Machine-learning estimates, not calculations

Crystal & Symmetry & System & Functional & Remark & Result \\
\hline
alpha-quartz GeO2 & P3121 & Ag atom occupying a Ge site paired with a Sr_Ge substitution & ML-estimated HSE06 & - & binding energy (positive if they attract) (Ag_Ge(0) + Sr_Ge(0) → Ag_Ge–Sr_Ge(0)) 2.3 eV \\
cubic BAs & F-43m & Na_B-Si_B complex & estimated HSE06 & - & binding energy with pair and constituents neutral 1.73 eV \\
monoclinic HfO2 & - & Fe on the Hf sublattice and the Sc_Hf substitutional defect on neighbouring sites & estimated HSE06 & shallow levels aren't counted & transition level for -1/-2 relative to the VBM 1.41 eV \\
SiGe & - & Al(i)^+3, ordered zinc-blende & ML-r2SCAN & - & kinetic barrier to long-range diffusion 1.2 eV \\